1. HgLi2GeSe4 (space group #33): ML-HSE06 estimated electronic band gap 2.32 eV